Machine-learning estimates, not calculations

ML-estimated r2SCAN+rVV10 predicts that tantalum nitride (10-11) [P-6m2] deposited on YCo5(10-10) has a work of separation of 4.74 J/m^2.

ML-estimated r2SCAN+rVV10 gives NdMg2(110) deposited on ruthenium aluminide (100) a work of separation of 4.17 J/m^2.

ML-estimated r2SCAN+rVV10 gives TbMg(110) deposited on silver aluminum telluride (101) (remark: this method failed a lab check: work of separation) a work of separation of 1.48 J/m^2.

ML-estimated r2SCAN+rVV10 predicts that indium(110) deposited on scandium tantalate (010) (remark: this method failed a lab check: work of separation) has a work of separation of 0.46 J/m^2.